Task: estimate the ML-r2SCAN on a learned potential's paths result for Ba migration by the interstitial mechanism in Ba3SrMn12S16 in C2/c (charge: 1, path: the easiest).
Answer: barrier height for migration 1.2 eV

Task: estimate the ML-r²SCAN result for TiCoNiGa in F-43m.
Answer: bulk modulus K 179 GPa

Task: estimate the ML-r2SCAN+rVV10 result for C11H13BrO2Se in Cc.
Answer: hole effective mass mp* 8 mₑ

Task: estimate the ML-r2SCAN with hybrid band edges result for the amorphous Sm0.6Zr0.4O1.24N0.31–4H-SiC interface (remark: a learned potential made the glass; this method failed a lab check; 4f levels left out).
Answer: CBO (Sm0.6Zr0.4O1.24N0.31 relative to 4H-SiC) -0.1 eV

Task: estimate the ML-r2SCAN+rVV10 result for Sr4Y3BiSe10 in P-3m1.
Answer: electron effective mass 0.6 mₑ

Task: estimate the ML-HSEsol result for Mg8In8Sb15S in C2.
Answer: formation energy -0.3 eV per atom

Q: What does ML-r2SCAN with HSE06's shift give for amorphous Si90Na10 oxide (remark: a learned potential made the glass; this method failed a lab check)?
A: The estimated Tauc bandgap Eg is 7.3 eV.

Task: estimate the ML-r2SCAN with HSE06 band edges result for a MgRh/H-terminated diamond (001) Schottky contact (remark: this method failed a lab check).
Answer: Schottky barrier Φn 4.5 eV

Task: estimate the ML-r2SCAN with HSE06 band edges result for a Sc2Pt/CdSe (10-10) Schottky contact (remark: this method failed a lab check).
Answer: Schottky barrier Φn -0.3 eV

Task: estimate the ML-HSE06 result for amorphous Al52Sc28Si20 oxide (remark: a learned potential made the glass).
Answer: estimated Eg (with band tails) 5.5 eV

Q: What does ML-r2SCAN with HSE06 band edges give for a Ti3Pt/ZnO (000-1) Schottky contact (remark: this method failed a lab check)?
A: The Schottky barrier Φn is 0.0 eV.

Q: What does ML-r2SCAN+rVV10 give for C30H10Yb4O26 in R3c?
A: The electron effective mass is 48 mₑ.

Task: estimate the ML-r²SCAN result for HfSiZn2(001) surface in Pmmn.
Answer: vacuum work function 4.3 eV

Q: What does ML-r2SCAN+rVV10 with HSE06 band edges give for hexagonal GaN (10-10) with a rhombohedral InSe (0001) overlayer?
A: The VBM of InSe relative to GaN is 0.6 eV.

Q: What does ML-r2SCAN+rVV10 give for Hf6Bi2AsTe3 in C2/m?
A: The bulk modulus K is 92 GPa.

Q: What does ML-r2SCAN+rVV10 with HSE06 band edges give for rhombohedral MoS2 (0001) with an AgInSe2 (110) overlayer?
A: The VBM of AgInSe2 relative to MoS2 is -0.1 eV.